## tetragonal CuGe2Se4 (P-42m), (001) facet
ML-r2SCAN+rVV10 results
WF: 4.89 eV

## monolayer ZrS3 on Ir(110)
ML-r2SCAN+rVV10 with HSE06 band edges results
remark: this method failed a lab check
Schottky barrier height for electrons: 0.31 eV